Crystal  Space group  System  Theory  Ionization potential [eV]
(110) Mg1 O1 surface  Fm-3m  from the bulk band edges  ML-DFT-HSE06  6.30
MnP2O5  C2/c  (110) surface, from the bulk band edges  ML-r2SCAN+U  6.63
(114) Ba1 O3 Se1 surface  P-4m2  from the bulk band edges  ML-DFT-HSE06  6.48
(010) C<sub>17</sub>H<sub>7</sub>BrMnNO<sub>4</sub> surface  P-1  from the bulk band edges  ML-DFT-r2SCAN  5.49